ML-r2SCAN+rVV10 gives Hg1 K1 Sb1 (P6₃/mmc, no. 194) a mean linear thermal expansion at 300 K of 19.2 ppm/K. an ML model of the study of adsorption in HSE06 (starting from r2SCAN's structures) predicts that the (201) facet of Li3 Mn2 Np1 Se6 (C2/m, no. 12) has an adsorption energy of OH by HSE06 of 0.34 eV. ML-DFT-r2SCAN predicts that amorphous As oxynitride with 32% N (remark: a learned potential made the glass) has an estimated gap with tail states of 2.37 eV. ML-r2SCAN with HSE06 band edges predicts that Mg₂Au deposited on gallium nitride (101̄0) (remark: this method failed a lab check) has an electron barrier of 1.24 eV.